{"compound": "Ti6Al10Ga3B5", "space_group": "No. 99", "method": "ML-r²SCAN", "Debye temperature [K]": 687}
{"compound": "tetragonal AgTcO4(112)/trigonal La2O3(0001) junction", "method": "ML-r2SCAN+rVV10", "shortest distance across [Å]": 2.18}